orthorhombic CaCoOSe(010) surface (#36), from the bulk band edges by ML-HSE -> VBM depth below vacuum 5.80 eV